Estimates, from a fitted model

For each compound: ML-estimated bulk modulus [GPa]; ML-estimated formation enthalpy [eV/atom]
Tm3FeO7 | 164 -3.2
MgScSi4N7 | 203 -1.5
Ba₂AlSbO₆ | 169 -2.9
V3InAs [Cmcm] | 125 -0.35
Cs₂Hf₃Se₉Te₅ | 22.4 -0.9
YbCu₁₉ | 132 -0.06
Ca₀.₉Gd₀.₁Ru₂ | 142 -0.07
H30Cr2O21 [Cm] | 19.6 -1.1
BaRhAs₃ | 67 -0.80
Ge₂TeS | 38.7 -0.24
Fe2Mo3 | 251 0.02
NaScMo2O8 [P-3m1] | 52 -2.5
H₂Pd | 123 -0.03
AlGa₄AgS₈ | 47.9 -0.9
Tl2Cr9Se11 | 53 -0.63
Cd₂Os₁.₅Mo₀.₅O₇ | 144 -1.4
Zr₂Ag₀.₀₂As₁.₉₈Ni | 139 -1.1
Gd2P4Ir2W2O21 | 95 -2.5
InCoO₃ | 204 -1.6
Mg0.99Mn0.01O2H2 | 40.8 -1.9
BeH₂Cl₂O | 14.3 -1.5
Au₂Sn | 108 -0.12
CuFe₂O₃ | 147 -1.4
Fe₀.₉₂Cr₁.₈₅Ti₀.₁₅S₄ | 86 -0.77